Estimates, from a fitted model

Columns: ML-estimated transverse sound velocity v_T [mm/μs]; ML-estimated heat of formation [eV/at.]
B4Ru | 5.4, -0.22
Mg$_{0.6}$Ge$_{0.4}$ | 3.3, -0.28
K$_{8}$Zn$_{12.48}$Cu$_{5.52}$Sb$_{28}$ | 1.9, -0.24
HfNiSb | 2.3, -0.67
BaMnAs2 | 2.3, -0.86
GaSnTe$_{3}$ | 1.6, -0.31
GdCd$_{4}$P$_{12}$ | 2.6, -0.34
KMgH$_{6}$N$_{3}$ | 3.0, -0.44
Cs0.1Li0.9Cl | 2.6, -2.15
Nd$_{0.95}$Y$_{0.05}$ | 1.6, -0.05
Ba$_{4}$CdTe$_{4}$S | 1.8, -1.75
Sr$_{2.59}$Tb$_{1.41}$Bi$_{3}$ | 1.8, -1.03
TiZnCo$_{2}$Sb$_{2}$ | 2.7, -0.39
Sm$_{0.9}$Ca$_{1.1}$CoO$_{4}$ | 3.5, -2.76
Na$_{4}$Au$_{6}$O$_{5}$ | 1.4, -0.73
CdCuP$_{0.71}$Sb$_{0.29}$ | 2.1, -0.14